{"formula": "BaMg4Au", "sg": "Pmma, orthorhombic", "xc": "ML-r2SCAN", "real part of the dielectric constant at a wavelength of 633 nm": -10.9}
{"formula": "NiS", "sg": "Cmcm, orthorhombic", "xc": "ML-r2SCAN", "real part of the dielectric constant at a wavelength of 633 nm": -3.0}
{"formula": "Nb2WZn", "sg": "P4/mmm, tetragonal", "xc": "ML-r2SCAN", "real part of the dielectric constant at a wavelength of 633 nm": 3.7}
{"formula": "Sc3TlC", "sg": "Pm-3m, cubic", "xc": "ML-r2SCAN", "real part of the dielectric constant at a wavelength of 633 nm": 13.9}
{"formula": "Zr8Pa6Ge2B11", "sg": "Ibam, orthorhombic", "xc": "ML-r2SCAN", "real part of the dielectric constant at a wavelength of 633 nm": 4.2}
{"formula": "Si12Au17", "sg": "I-43m, cubic", "xc": "ML-r2SCAN", "real part of the dielectric constant at a wavelength of 633 nm": -4.3}
{"formula": "La5Ga2Pd2Ru3", "sg": "P-6m2, hexagonal", "xc": "ML-r2SCAN", "real part of the dielectric constant at a wavelength of 633 nm": -0.9}
{"formula": "SmRu4B4", "sg": "I41/acd, tetragonal", "xc": "ML-r2SCAN", "real part of the dielectric constant at a wavelength of 633 nm": 5.3}
{"formula": "ScMgCu10", "sg": "Pmmm", "xc": "ML-r2SCAN", "real part of the dielectric constant at a wavelength of 633 nm": -10.6}
{"formula": "Ti5Al4Cu", "sg": "P4/mmm, tetragonal", "xc": "ML-r2SCAN", "real part of the dielectric constant at a wavelength of 633 nm": 0.5}
{"formula": "La2Ni16Ga", "sg": "R3m, rhombohedral", "xc": "ML-r2SCAN", "real part of the dielectric constant at a wavelength of 633 nm": -6.1}
{"formula": "MgMn2AlFe5", "sg": "P-62m, hexagonal", "xc": "ML-r2SCAN", "real part of the dielectric constant at a wavelength of 633 nm": -3.2}
{"formula": "CaAlB14", "sg": "Imma, orthorhombic", "xc": "ML-r2SCAN", "real part of the dielectric constant at a wavelength of 633 nm": 6.4}
{"formula": "Ba2Mg3Pd2", "sg": "C2/m", "xc": "ML-r2SCAN", "real part of the dielectric constant at a wavelength of 633 nm": -7.5}
{"formula": "Ta2RhS6", "sg": "P-1, triclinic", "xc": "ML-r²SCAN+rVV10", "real part of the dielectric constant at a wavelength of 633 nm": 10.6}
{"formula": "La3In8", "sg": "Immm, orthorhombic", "xc": "ML-r2SCAN", "real part of the dielectric constant at a wavelength of 633 nm": -2.9}
{"formula": "CaNb2Ti4", "sg": "I4/mmm", "xc": "ML-r2SCAN", "real part of the dielectric constant at a wavelength of 633 nm": -3.1}
{"formula": "Ba4AuN", "sg": "C2/c, monoclinic", "xc": "ML-r2SCAN", "real part of the dielectric constant at a wavelength of 633 nm": -0.1}
{"formula": "V2Ni5Pt5", "sg": "C2/m", "xc": "ML-r2SCAN", "real part of the dielectric constant at a wavelength of 633 nm": -14.7}
{"formula": "La12GaSb6P2Se3", "sg": "P-1, triclinic", "xc": "ML-r²SCAN+rVV10", "real part of the dielectric constant at a wavelength of 633 nm": 6.8}
{"formula": "La3MgIn2Cu10Au20", "sg": "Amm2", "xc": "ML-r2SCAN", "real part of the dielectric constant at a wavelength of 633 nm": -11.4}
{"formula": "Ba4SiSeI2", "sg": "P2/m", "xc": "ML-r²SCAN+rVV10", "real part of the dielectric constant at a wavelength of 633 nm": 4.3}
{"formula": "Ba2In3Ga4Al", "sg": "Pm, monoclinic", "xc": "ML-r2SCAN", "real part of the dielectric constant at a wavelength of 633 nm": 1.0}
{"formula": "Au5Ge3", "sg": "P63/mcm", "xc": "ML-r2SCAN", "real part of the dielectric constant at a wavelength of 633 nm": -16.1}
{"formula": "ScFe4Cu", "sg": "Cmmm, orthorhombic", "xc": "ML-r2SCAN", "real part of the dielectric constant at a wavelength of 633 nm": -4.4}
{"formula": "NIn5Ni2", "sg": "I4/mmm", "xc": "ML-r2SCAN", "real part of the dielectric constant at a wavelength of 633 nm": 0.5}
{"formula": "ZrTiSb2", "sg": "P21, monoclinic", "xc": "ML-r2SCAN", "real part of the dielectric constant at a wavelength of 633 nm": 5.7}
{"formula": "BaSi2", "sg": "Imma, orthorhombic", "xc": "ML-r2SCAN", "real part of the dielectric constant at a wavelength of 633 nm": 4.0}
{"formula": "LaAuN", "sg": "P4/nmm, tetragonal", "xc": "ML-r2SCAN", "real part of the dielectric constant at a wavelength of 633 nm": 6.4}
{"formula": "Y2AgZnGa2", "sg": "Ibam, orthorhombic", "xc": "ML-r2SCAN", "real part of the dielectric constant at a wavelength of 633 nm": -2.0}
{"formula": "Y2Cu2Ga3", "sg": "C2/m, monoclinic", "xc": "ML-r2SCAN", "real part of the dielectric constant at a wavelength of 633 nm": -3.9}
{"formula": "Ba2Fe4PdSb3", "sg": "P1, triclinic", "xc": "ML-r2SCAN", "real part of the dielectric constant at a wavelength of 633 nm": 3.6}